Estimates for ideal, clean interfaces

Formula	Functional	Remark	Result
cubic TiIr₃(110)/C15 MgCu₂(110) stack	ML-estimated r2SCAN+rVV10	-	separation work 4.56 J/m^2
tetragonal Nb₅Te₄(110)/orthorhombic Nb₅B₆(010) stack	ML-estimated r2SCAN+rVV10	-	separation work 2.29 J/m^2
L21 Co₂FeAl(111)/tetragonal CuAu(001) stack	ML-estimated r2SCAN+rVV10	-	separation work 4.08 J/m^2
cubic ZrIr₃(111)/D022 NbGa₃(101) stack	ML-estimated r2SCAN+rVV10	-	separation work 4.18 J/m^2
hexagonal WC(101̄0)/stannite Cu₂CdGeTe₄(110) stack	ML-estimated r2SCAN+rVV10	this method failed a lab check: work of separation	separation work 1.38 J/m^2
hexagonal Pt₂B(0001)/cubic LaRh₂(110) stack	ML-estimated r2SCAN+rVV10	-	separation work 3.4 J/m^2
tetragonal YSi₂(001)/cubic ScPt(110) stack	ML-estimated r2SCAN+rVV10	-	separation work 2.35 J/m^2
cubic V₃Ge(110)/orthorhombic Nb₂B₃(010) stack	ML-estimated r2SCAN+rVV10	-	separation work 5.56 J/m^2
B₂O₃(011̄1) covered by TiAl(101)	ML-estimated r2SCAN+rVV10	this method failed a lab check: a work of adhesion's change between two substrates	ideal work of separation (W_sep) 0.62 J/m^2
tetragonal Ti₅Se₄(110)/cubic SrTl(110) stack	ML-estimated r2SCAN+rVV10	-	separation work 1.06 J/m^2
Fddd TiSi2(111) on P-62m Pd2Si(10-10)	ML-estimated r2SCAN+rVV10	-	separation work 2.95 J/m^2
I4/mmm NbPd3(101) on Fm-3m Mg2Si(111)	ML-estimated r2SCAN+rVV10	this method failed a lab check: work of separation	separation work 2.67 J/m^2
orthorhombic Cu₃Sn(001)/cubic Si(111) stack	ML-estimated r2SCAN+rVV10	this method failed a lab check: work of separation	separation work 2.04 J/m^2
cubic YB₆(110)/tetragonal Cu₂ZnSiTe₄(110) stack	ML-estimated r2SCAN+rVV10	this method failed a lab check: work of separation	separation work 1.36 J/m^2
P6422 TaSi2(0001) on R-3m Sb2Te2Se(0001)	ML-estimated r2SCAN+rVV10	this method failed a lab check: work of separation	separation work 0.89 J/m^2
cubic Fe(100)/tetragonal Mn₂Au(110) stack	ML-estimated r2SCAN+rVV10	-	separation work 3.22 J/m^2
L12 HfIr₃(111)/orthorhombic Co₂Si(001) stack	ML-estimated r2SCAN+rVV10	-	separation work 4.76 J/m^2
rhombohedral MgCN₂(011̄2)/trigonal MgBr₂(0001) stack	ML-estimated r2SCAN+rVV10	-	separation work 0.26 J/m^2
hexagonal Dy(101̄0)/FeB-type ZrGe(010) stack	ML-estimated r2SCAN+rVV10	-	separation work 2.58 J/m^2
P-3m1 Zr5Te6(10-11) on F-43m ZnSe(110)	ML-estimated r2SCAN+rVV10	this method failed a lab check: work of separation	separation work 0.47 J/m^2
fcc Pb(111)/orthorhombic CaAg(010) stack	ML-estimated r2SCAN+rVV10	-	separation work 1.23 J/m^2
cubic Rb₂O(111)/cubic Cs₂SnCl₆(111) stack	ML-estimated r2SCAN+rVV10	-	separation work 0.43 J/m^2
A15 Nb₃Te(111)/A15 Nb₃Au(100) stack	ML-estimated r2SCAN+rVV10	-	separation work 4.08 J/m^2
tetragonal TiAl(110)/hexagonal Al₅C₃N(0001) stack	ML-estimated r2SCAN+rVV10	this method failed a lab check: work of separation	separation work 1.66 J/m^2